Machine-learning estimates, not calculations

{"formula": "GaPO4(10-12)/RbO(011) interface", "xc": "ML-r2SCAN+rVV10", "work of separation [J/m²]": 0.82}
{"formula": "InTe(111)/KF(100) interface", "xc": "ML-r2SCAN+rVV10", "remark": "this method failed a lab check: work of separation", "work of separation [J/m²]": 0.22}
{"formula": "LuMg(100)/Sr3As4(110) interface", "xc": "ML-r2SCAN+rVV10", "remark": "this method failed a lab check: work of separation", "work of separation [J/m²]": 2.7}
{"formula": "Mg(10-11)/W2C(010) interface", "xc": "ML-r2SCAN+rVV10", "work of separation [J/m²]": 3.2}
{"formula": "SmRh(100)/TaNi2(001) interface", "xc": "ML-r2SCAN+rVV10", "work of separation [J/m²]": 4.26}
{"formula": "VB2(10-11)/Tm(10-10) interface", "xc": "ML-r2SCAN+rVV10", "work of separation [J/m²]": 3.52}
{"formula": "LaZn(110)/cubic GaN(110) interface", "xc": "ML-r2SCAN+rVV10", "remark": "this method failed a lab check: work of separation", "work of separation [J/m²]": 2.21}
{"formula": "Os(0001)/hexagonal CdS(0001)A interface", "xc": "ML-r2SCAN+rVV10", "remark": "this method failed a lab check: work of separation", "work of separation [J/m²]": 2.1}
{"formula": "Fm-3m Ag(110) on Pm-3m PdCu3(110)", "xc": "ML-r2SCAN+rVV10", "work of separation [J/m²]": 2.47}
{"formula": "SrO(100)/InNbO4(110) interface", "xc": "ML-r2SCAN+rVV10", "work of separation [J/m²]": 1.03}
{"formula": "FeAl6(111)/Mo3Si(100) interface", "xc": "ML-r2SCAN+rVV10", "work of separation [J/m²]": 4.31}
{"formula": "Re(0001)/Lu2Si2O7(110) interface", "xc": "ML-r2SCAN+rVV10", "remark": "this method failed a lab check: work of separation", "work of separation [J/m²]": 1.16}
{"formula": "Hf(10-11)/CaTi2O4(001) interface", "xc": "ML-r2SCAN+rVV10", "work of separation [J/m²]": 2.83}
{"formula": "NaI(110)/ZrCoBi(110) interface", "xc": "ML-r2SCAN+rVV10", "work of separation [J/m²]": 1.06}
{"formula": "V3Sb(111)/MgAu(111) interface", "xc": "ML-r2SCAN+rVV10", "work of separation [J/m²]": 2.7}
{"formula": "Ni3B(010)/Co2MnSi(110) interface", "xc": "ML-r2SCAN+rVV10", "work of separation [J/m²]": 4.44}